{"compound": "ZnPdZr2", "space_group": "Fmm2, #42", "method": "ML-r²SCAN", "modulus of elasticity [GPa]": 97}
{"compound": "BaGeV2O8", "space_group": "P-3, #147", "method": "ML-r²SCAN", "ΔEf with SOC [eV per atom]": -2.6}
{"compound": "PbI2(0001) [P63mc] [4H polytype]/YNiBi(110) [F-43m] heterointerface", "method": "ML-r2SCAN+rVV10 with HSE06 band edges", "conduction-band edge of PbI2 above that of YNiBi [eV]": -0.6}
{"compound": "ZnLu2K6Cl14", "space_group": "C2, #5", "method": "ML-r2SCAN+rVV10", "phonon contribution to the Helmholtz free energy (T = 50 K) [meV per atom]": 24}